Estimated by a model fitted to DFT

[estimated r2SCAN+rVV10] MgPd (110) grown on NdScO₃ (100) (remark: this method failed a lab check: work of separation): work of separation = 1.55 J m-2